According to ML-r2SCAN+rVV10, amorphous As15Sb85 (remark: a learned potential made the glass) has a per-atom formation energy of 0.11 eV atom⁻¹.